Estimated by a model fitted to DFT

| formula | method | remark | work per unit area to separate the interface into two free surfaces [J/m^2] |
|---|---|---|---|
| Pm-3m ZrIr3(110) on P-6m2 MoC(11-20) | surrogate r²SCAN+rVV10 | - | 5.2 |
| Im-3m Mo(100) on Fm-3m CoSi2(111) | surrogate r²SCAN+rVV10 | - | 4.6 |
| YSi (111) (Cmcm) on an InGa3N4 (010) (Cm) [wurtzite (11-20)] substrate | surrogate r²SCAN+rVV10 | this method failed a lab check: work of separation | 1.9 |
| MgCu2 (110) (Fd-3m) on a RbDyO2 (10-14) (R-3m) substrate | surrogate r²SCAN+rVV10 | this method failed a lab check: work of separation | 1.3 |
| MgPd (100) (Pm-3m) on a BaHBr (001) (P4/nmm) substrate | surrogate r²SCAN+rVV10 | this method failed a lab check: work of separation | 0.7 |
| PtSi (101) (Pnma) on a SnTe (110) (Fm-3m) substrate | surrogate r²SCAN+rVV10 | this method failed a lab check: work of separation | 1.2 |
| Ba3SnO (111) (Pm-3m) on a Ti2AlN (0001) (P63/mmc) substrate | surrogate r²SCAN+rVV10 | - | 2.3 |
| Lu (0001) (P63/mmc) on a Fe3Al2Si4 (001) (Cmcm) substrate | surrogate r²SCAN+rVV10 | - | 3.9 |
| GeTe (11-20) (R3m) on a Bi2O2Te (103) (I4/mmm) substrate | surrogate r²SCAN+rVV10 | - | 0.6 |
| Nb2C (201) (Pnma) on a V2B3 (010) (Cmcm) substrate | surrogate r²SCAN+rVV10 | - | 5.6 |
| P-3m1 Ta2C(0001) on I-42m Cu2CdSiTe4(103) | surrogate r²SCAN+rVV10 | this method failed a lab check: work of separation | 2.6 |
| YSi (010) (Cmcm) on a GaAs (110) (F-43m) substrate | surrogate r²SCAN+rVV10 | this method failed a lab check: work of separation | 1.4 |
| PrCd (100) (Pm-3m) on a FeNi3 (110) (Pm-3m) substrate | surrogate r²SCAN+rVV10 | - | 3.7 |
| C2/c BiVO4(010) on P21/m HfSe3(001) | surrogate r²SCAN+rVV10 | - | 0.3 |
| TaAs (001) (I41md) on a TiAl (001) (P4/mmm) substrate | surrogate r²SCAN+rVV10 | - | 3.5 |
| P6/mmm NbAu2(10-11) on Fm-3m Al(100) | surrogate r²SCAN+rVV10 | - | 3 |